Estimates, from a fitted model

compound | ML-estimated maximum zone-centre phonon frequency [cm^-1]
Li2Na2ZrO4: 696
Rh2N2: 605
EuSrO3: 572
Sr2RuS4 (space group I4/mmm): 406
In5GaSb6: 203
ZrO3: 971
Pr0.95Sm0.05: 129
CaReH9: 2088
LiBr0.7Cl0.3 (space group Fm-3m): 211
Se0.03Ti0.97BrO: 606
Na4InSb2: 222
LuFeSi: 355
C0.94Ge0.06: 1353
TaAgCl6: 367
Rb3ZnH5: 1330
Cd3GaK2O8: 771